The numbers that follow are not calculations or measurements: all are machine-learned estimates of what the specified method would give. Some random noise has been added.

What does estimated hybrid DFT (HSE06) give for the E_bind for neutral pair from neutral constituents (positive = bound) of a C–Cl defect pair (C_i–Cl_O) in rutile tin dioxide (No. 136)? 0.5 eV.
Evaluating the defect binding energy (pair and separate parts all uncharged, positive means bound) for the first-neighbour pair formed by a single W adatom and Al on the Mo sublattice in 1L-MoSe2 with estimated hybrid DFT (HSE06) gives 1.74 eV.
Our estimated hybrid DFT (HSE06) estimate of the binding energy (positive means attraction) for neutral pair from neutral constituents for the Ge–Bi complex (Ge_W–Bi_W) in 2H-WSe2 is 0.33 eV.
Next is Se on O's site next to interstitial Cr in monoclinic HfO2 (P21/c), where estimated hybrid DFT (HSE06) puts the pairing energy for neutral defects (positive means attraction) at 0.06 eV.
Estimated complex binding energy for neutral pair from neutral constituents (positive means attraction) for the sodium-arsenic pair (NaGe–AsO) in α-quartz GeO2 (estimated hybrid DFT (HSE06)): 5.9 eV.
If you need the E$_{b}$ (neutral pair from neutral constituents, positive = bound) for $\mathrm{Cl_{O}}$-$\mathrm{Zr_{i}}$ in A-La$_{2}$O$_{3}$, estimated hybrid DFT (HSE06) gives 0.0 eV.
Modelling a defect pair of a Zn vacancy and Zn-site Zr (V<sub>Zn</sub>–Zr<sub>Zn</sub>) in zincblende ZnSe with estimated hybrid DFT (HSE06), one finds that the E<sub>bind</sub> (isolated defects minus complex) for neutral pair from neutral constituents is about 3.4 eV.
